Properties predicted by machine learning (not first-principles results):

With an ML model of a learned potential, we obtain for amorphous Ga0.17Se0.83 a density of 4.30 g/cm³.
With ML-r2SCAN+rVV10, we obtain for Ag2ZnSiS4 in Pmn2_1 (remark: without LO-TO splitting) a highest zone-center phonon of 525 cm⁻¹.
With ML-r²SCAN, we obtain for InAsSe in P3m1 a predicted band gap of 0.06 eV.
With ML-r2SCAN+rVV10, we obtain for Ba(110) on top of TiO2(100) (rutile structure) (remark: this method failed a lab check) a work of separation of 1.59 J/m².
With ML-optB86b-vdW, we obtain for the LiIr2SnSi2 (20-21) surface in P6_3/mmc a work function of 4.38 eV.
Calculations on monolayer HfSe2 on Ga(010) with ML-r2SCAN+rVV10 with HSE06 band edges (remark: this method failed a lab check) yield an electron barrier of 0.22 eV.
Calculations on amorphous Ti0.74La0.14Nb0.12O1.99 with ML-r2SCAN+rVV10 (remark: a learned potential made the glass) yield a density of 4.48 g/cm³.
Calculations on Na6Sr4TaSbSe12 in F222 with ML-r²SCAN yield an electronic permittivity by r2SCAN of 5.30.
With ML-r²SCAN, we obtain for BiAl2SbO6 in P-4 a bulk modulus of 50.5 GPa.
With ML-r²SCAN, we obtain for Tl2In2B2P4O16(OH)2 in P-1 a bulk modulus of 53 GPa.
Calculations on amorphous AlLaZrHfOxNy (Al:La:Zr:Hf = 59:23:13:5, O:N = 61:39) with ML-r²SCAN (remark: a learned potential made the glass) yield a static dielectric constant of 16.7.
With ML-r2SCAN with HSE06 band edges, we obtain for the Gd3Si5/4H-SiC(0001) interface (remark: this method failed a lab check; 4f levels left out) an electron barrier of 1.04 eV.